W [Pm-3n, no. 223], dilute Mn impurity | ML-r2SCAN | solution energy relative to the elemental solute: 0.5 eV